Machine-learning estimates, not calculations

Q: What does ML-predicted r2SCAN+rVV10 give for a cubic PdCu3(100)/cubic K2SnCl6(100) stack (remark: this method failed a lab check: work of separation)?
A: The work of separation is 0.38 J/m².

Q: What does ML-predicted r2SCAN+rVV10 give for I4/mmm Ca4Bi2O(001) on P42/mnm MgTa2O6(100)?
A: The work of separation is 0.97 J/m².

Task: estimate the ML-predicted r2SCAN+rVV10 result for a rhombohedral SrCN2(01-12)/tetragonal PbTiO3(100) stack.
Answer: work of separation 1.41 J/m²

Q: What does ML-predicted r2SCAN+rVV10 give for Pm-3m YZn(100) on Cmcm FeAl6(001)?
A: The work of separation is 2.84 J/m².

Q: What does ML-predicted r2SCAN+rVV10 give for P4/nmm Ta2Se(001) on Pbcn V2C(110)?
A: The work of separation is 2.23 J/m².

Task: estimate the ML-predicted r2SCAN+rVV10 result for an orthorhombic PtGe(101)/orthorhombic LaScO3(100) stack (remark: this method failed a lab check: work of separation).
Answer: work of separation 1.2 J/m²

Task: estimate the ML-predicted r2SCAN+rVV10 result for a rhombohedral B6As(0001)/orthorhombic AlGaN2(010) [wurtzite (10-10)] stack.
Answer: work of separation 3.69 J/m²

Task: estimate the ML-predicted r2SCAN+rVV10 result for Fm-3m Mg2Si(111) on F-43m ZnSe(111)A.
Answer: work of separation 1.03 J/m²

Q: What does ML-predicted r2SCAN+rVV10 give for Cmcm CrB(010) on Fm-3m RbCl(100) (remark: this method failed a lab check: work of separation)?
A: The work of separation is 0.27 J/m².

Task: estimate the ML-predicted r2SCAN+rVV10 result for Fm-3m Al(111) on I41/amd Sn(110).
Answer: work of separation 1.29 J/m²

Q: What does ML-predicted r2SCAN+rVV10 give for a chalcopyrite AgAlTe2(101)/orthorhombic Ag2GeS3(110) stack?
A: The work of separation is 0.61 J/m².

Task: estimate the ML-predicted r2SCAN+rVV10 result for P63/mmc Ti2InN(0001) on P4/mmm FePd(001).
Answer: work of separation 4.64 J/m²